Surrogate-model predictions

[ML-estimated HSE06] GaN (gallium nitride), C_Ga–Feᵢ center: E_bind (positive = bound) for C_Ga• + Feᵢ× + e⁻ → (C_Ga–Feᵢ)× = 1.57 eV
[estimated HSE06] monoclinic hafnium oxide (P2₁/c), In_Hf–Oᵢ center: E_bind (positive = bound) for In_Hf× + Oᵢ•• → (In_Hf–Oᵢ)•• = 0.7 eV